Output of a DFT surrogate

ML-r2SCAN run on YAl2Ga2AgPt in P-6 finished: lowest plasmon excitation energy = 14 eV